Crystal; Symmetry; Case; Functional; Result
Os(0001) in contact with Y2Si2O7(110); -; -; ML-r2SCAN+rVV10 with HSE06 band edges; Schottky barrier to the conduction band 2.64 eV
amorphous Si48Y38Ta14 oxide; -; -; an ML model of a learned potential; density 4.26 g/cc
ML arsenene on a Fe(110) electrode; -; -; ML-r2SCAN+rVV10; ideal work of separation (unrelaxed) 1.78 J/m2
P63/mmc WSe2(0001) with a P3121 BeF2(10-10) overlayer, lattice match 2; -; -; ML-r2SCAN+rVV10 with HSE06 band edges; E_v(film) - E_v(substrate) -6.84 eV
Zn-Cu-Sn compound ZnCuSn; F-43m; (100) face; ML-DFT (r2SCAN); E_surf 1.02 J/m2
Ac2Sb4O9; C2; -; ML-hybrid DFT (HSE06); predicted bandgap 3.25 eV
In2SrSi3O10; P21/m; -; ML-DFT (r2SCAN); B_0 118 GPa
lanthanum bismuth selenide (LaBiSe3); R3m; -; ML-r2SCAN+rVV10; B_0 33.1 GPa